Crystal; Space group; System; Functional; Remark; Result
Al2 Li2 O8 Sb1 V1; Cm, monoclinic; -; ML-r²SCAN+U; without LO-TO splitting; maximum zone-center phonon frequency (no LO-TO splitting) 812 cm-1
interface of Cd0.9375Mg0.0625S0.5Te0.5 with In0.25Al0.5625Ga0.1875As0.5625Sb0.4375, strained to GaSb (110); -; -; ML-HSE06 + spin-orbit coupling; this method failed a lab check; conduction band offset (In0.25Al0.5625Ga0.1875As0.5625Sb0.4375 relative to Cd0.9375Mg0.0625S0.5Te0.5) 0.25 eV
Cu2 In5 Sc4; I4/mmm, tetragonal; -; ML-r2SCAN; -; predicted E_gap 0.00 eV
NbNi3 on AlN(10-10); -; -; ML-r²SCAN with HSE06 band edges; this method failed a lab check; n-type Schottky barrier 2.83 eV
monolayer ZrSe2 on Bi(0001); -; -; ML-r²SCAN+rVV10; -; unrelaxed interfacial cleavage energy 0.33 J/m2
Al3 B1 Ca4 H1 O14 Si1; P1, triclinic; -; ML-r²SCAN+U; -; m_h* 11.0 m0
interface of La0.5Y0.5Sc0.75Lu0.25O3 with KTa0.25Sb0.75O3, strained to La0.5Y0.5Sc0.75Lu0.25O3 (001); -; -; an ML model of a dielectric-dependent hybrid + spin-orbit coupling; this method failed a lab check; conduction band offset (KTa0.25Sb0.75O3 relative to La0.5Y0.5Sc0.75Lu0.25O3) -3.98 eV
Rb2CdCl4 (rubidium tetrachlorocadmate); Pbam, orthorhombic; (111)-oriented surface; ML-r2SCAN; -; ionisation energy 6.45 eV
In1 Ni6 Sb2 Se3; Ia-3, cubic; -; ML-r²SCAN+rVV10; -; shear modulus G 40.7 GPa
Ag2 Ca2 F12 K1 Li1; Cm, monoclinic; -; ML-r2SCAN; -; heat of formation -2.62 eV per atom
Al1 Co1 S3; P4_2/mnm, tetragonal; -; ML-r2SCAN; -; shear modulus G 34.2 GPa
melt-quenched amorphous Ge9Sb20Te22Se49 (at.%); -; -; ML-r²SCAN+rVV10; a learned potential made the glass; ΔE_f -0.10 eV per atom